# Approximate values from a learned model for known or invented materials (not calculations)

When a Ge0.875Sn0.125/Si0.75Ge0.125Sn0.125 heterostructure grown on Ge0.9Sn0.1(110) is calculated with ML-HSE06+SOC (remark: this method failed a lab check), the barrier height for holes going from Ge0.875Sn0.125 to Si0.75Ge0.125Sn0.125 is 0.44 eV.
When a (103)-oriented ReTi surface (P4/mmm) is calculated with ML-r2SCAN, the work function φ is 4.22 eV.
We ran ML-r2SCAN+U+rVV10 and HSE06 on Cs2MnF5·H2O (Cmcm) and found that its ion-clamped dielectric constant is 2.19.
When a (10-14)-oriented Ga2Fe4O9 surface (P-3c1) is calculated with ML-r2SCAN, the specific surface energy is 1.29 J m-2.